Approximate values from a learned model (not first-principles results):

With ML-HSE06+SOC, we obtain for GaAs0.8125Sb0.1875/In0.125Ga0.875As0.6875P0.3125 on Ge(110) (remark: this method failed a lab check) a conduction band discontinuity ΔEc (positive if higher in In0.125Ga0.875As0.6875P0.3125) of -0.01 eV.